Learned estimates of DFT results (not first-principles results).

With ML-HSE06 hybrid DFT, we obtain for amorphous Si44Y30Ta26 oxynitride with 30% N (remark: a learned potential made the glass) an estimated electronic gap counting tail states of 3.82 eV.

With ML-r2SCAN meta-GGA, we obtain for a-SiTaOxNy (Si:Ta = 87:13, O:N = 71:29) (remark: a learned potential made the glass) an estimated electronic gap counting tail states of 2.48 eV.

With ML-r2SCAN+D3, we obtain for a-Ga0.1As0.23Se0.67 (remark: a learned potential made the glass) an estimated energy gap excluding band tails of 1.52 eV.

With ML-HSE06 hybrid DFT, we obtain for a-Si0.8La0.12Mg0.08O1.86 (remark: a learned potential made the glass) an estimated electronic gap counting tail states of 5.74 eV.

Calculations on amorphous La33Y27Si25Ta15 oxide with ML-HSE06 hybrid DFT (remark: a learned potential made the glass) yield an estimated electronic gap counting tail states of 5.33 eV.

Calculations on a-Si0.14As0.29Sb0.09Te0.38Se0.1 with ML-HSE06 hybrid DFT (remark: a learned potential made the glass) yield an estimated energy gap excluding band tails of 1.64 eV.

With ML-HSE06 hybrid DFT, we obtain for a-Si0.74Ti0.17Sc0.09O1.955 (remark: a learned potential made the glass) an estimated electronic gap counting tail states of 4.83 eV.

Calculations on amorphous Mg42Sb42Ti16 oxynitride with 20% N with ML-HSE06 hybrid DFT (remark: a learned potential made the glass) yield an estimated electronic gap counting tail states of 3.15 eV.

Calculations on a-Ga0.17Sb0.15S0.68 with ML-r2SCAN+D3 (remark: a learned potential made the glass) yield an estimated energy gap excluding band tails of 1.55 eV.

Calculations on a-Si0.43Mg0.38Al0.19O1.525 with ML-r2SCAN meta-GGA (remark: a learned potential made the glass) yield an estimated electronic gap counting tail states of 4.25 eV.

With ML-HSE06 hybrid DFT, we obtain for amorphous Sb8Ge6S86 (remark: a learned potential made the glass) an estimated energy gap excluding band tails of 2.75 eV.

With ML-HSE06 hybrid DFT, we obtain for a-Ge0.28Si0.05As0.33Se0.34 (remark: a learned potential made the glass) an estimated energy gap excluding band tails of 1.80 eV.